Provenance: each value below was estimated by a machine-learned model emulating the named method, and none was calculated or measured. Some random noise has been added.

With exchange and correlation described by ML-estimated HSE06 hybrid DFT, the complex binding energy (neutral pair from neutral constituents, positive if bound) for a Cl–C defect pair (Cl_Te–C_Te) in cubic ZnTe is about 2.3 eV.
In the ML-estimated HSE06 hybrid DFT description of a Zn-site vacancy paired with a C dopant on a S site in zinc-blende ZnS (No. 216), the Eb for neutral defects (positive means attraction) is 1.80 eV.
What does ML-estimated HSE06 hybrid DFT give for the Eb (positive means attraction) for neutral defects of a vacancy of La next to Cd on La's site in rhombohedral LaAlO3 (R-3c)? -1.2 eV.
Result for interstitial Co next to interstitial Ta in monoclinic ZrO2 (P21/c), ML-estimated HSE06 hybrid DFT level, binding energy (positive if they attract) (between neutral defects): -0.2 eV.
Based on ML-estimated HSE06 hybrid DFT, the complex binding energy (isolated defects minus complex) for neutral defects for a P atom occupying a Se lattice site neighboring a Cl atom occupying a Se lattice site in 2H-WSe2 is estimated at 1.04 eV.
Note on an As-on-S substitution paired with interstitial Co (As_S–Co_i) in 2H-WS2: association energy for neutral defects (> 0 is attractive) with ML-estimated HSE06 hybrid DFT is 1.34 eV.
Q: What is the ML-estimated HSE06 hybrid DFT binding energy of the complex (> 0 is attractive) for neutral pair from neutral constituents for Se on As's site next to interstitial N in cubic BAs (F-43m)? A: 1.4 eV.
The table lists the ML-estimated HSE06 hybrid DFT pair binding energy for neutral defects (positive means attraction) for the (C_Ti–As_Sr) defect complex in tetragonal SrTiO₃ as 1.71 eV.
Entry for an added Li atom on top of the layer paired with a single O adatom at nearest-neighbour distance in molybdenum diselenide monolayer: ML-estimated HSE06 hybrid DFT neutral complex binding energy = 2.5 eV.
Evaluating the binding energy for neutral pair from neutral constituents (energy released on pairing) for a Zn–Zr defect pair (Zn_i–Zr_i) in 2H-WSe2 with ML-estimated HSE06 hybrid DFT gives 1.0 eV.
If you need the binding energy Eb for neutral pair from neutral constituents (positive means attraction) for the Sb_Se–Li_i pair in zinc selenide, ML-estimated HSE06 hybrid DFT gives 2.1 eV.
The ML-estimated HSE06 hybrid DFT number for the pairing energy (neutral pair from neutral constituents, isolated defects minus complex) of Mo<sub>i</sub>–P<sub>O</sub> in ceria (CeO<sub>2</sub>) (No. 225) is 2.3 eV.
The pairing energy (energy cost of separating the pair) for neutral defects that ML-estimated HSE06 hybrid DFT assigns to Sb on Zr's site next to interstitial Zr in ZrSiO4 (I41/amd) is about 2.8 eV.
For the binding energy (positive if they attract) (between neutral defects) of the molybdenum-lanthanum pair (Mo_B–La_B) in hexagonal boron nitride, ML-estimated HSE06 hybrid DFT yields about 1.6 eV.
